Surrogate-model predictions

antiperovskite Sr3BiN(100) on an α-B6O(01-12) substrate
functional: ML-predicted r2SCAN+rVV10
W_sep: 1.9 J m-2

tetragonal TiAlN2(001) [rock salt (100)] on a cubic AlAs(100) substrate
functional: ML-predicted r2SCAN+rVV10
remark: this method failed a lab check: work of separation
W_sep: 1.9 J m-2

tetragonal Hf5Te4(110) on an orthorhombic Rb2ZnCl4(010) substrate
functional: ML-predicted r2SCAN+rVV10
remark: this method failed a lab check: work of separation
W_sep: 0.5 J m-2

orthorhombic SrSn(001) on a columbite CaNb2O6(100) substrate
functional: ML-predicted r2SCAN+rVV10
remark: this method failed a lab check: work of separation
W_sep: 1.3 J m-2

tetragonal Pt3Ge(211) on a grossite CaAl4O7(100) substrate
functional: ML-predicted r2SCAN+rVV10
remark: this method failed a lab check: work of separation
W_sep: 1.1 J m-2

hexagonal MoTe2(0001) on an orthorhombic LiC(011) substrate
functional: ML-predicted r2SCAN+rVV10
W_sep: 0.3 J m-2

cubic SrMg(100) on a tetragonal YSi2(001) substrate
functional: ML-predicted r2SCAN+rVV10
W_sep: 1.9 J m-2

cubic ScSb(100) on a cubic GaSb(100) substrate
functional: ML-predicted r2SCAN+rVV10
remark: this method failed a lab check: work of separation
W_sep: 1.3 J m-2

orthorhombic Cu2SnTe3(010) on a tetragonal Ba2CaWO6(112) substrate
functional: ML-predicted r2SCAN+rVV10
remark: this method failed a lab check: work of separation
W_sep: 0.7 J m-2

tetragonal Zr3Te(100) on a cubic LuMg(100) substrate
functional: ML-predicted r2SCAN+rVV10
W_sep: 2.5 J m-2

LaGaO3(100) (orthorhombic perovskite type) with a Cd(0001) overlayer
functional: ML-predicted r2SCAN+rVV10
remark: this method failed a lab check: a work of adhesion's change between two substrates
W_sep: 0.7 J m-2

bcc Nb(110) on a monoclinic ZrTe3(001) substrate
functional: ML-predicted r2SCAN+rVV10
W_sep: 2 J m-2